Predictions of a model fitted to DFT for known or invented materials (not first-principles results)

- rhombohedral ordered Sc2Te2.25Se0.75 (space group R-3m): ML-r2SCAN and r2SCAN+rVV10 total (electronic + ionic) dielectric constant 21.5
- triclinic Ca2CrTa2O8 (space group P-1): ML-r2SCAN+U and HSE06 total (electronic + ionic) dielectric constant 13.4
- Pb3Mg3(TeO6)(PO4)2 (space group P321): ML-r2SCAN+U, with HSE06's ε∞ total (electronic + ionic) dielectric constant 18.0
- tetragonal CaMg3SiN4 (space group I4_1/a): ML-r2SCANh total (electronic + ionic) dielectric constant 13.9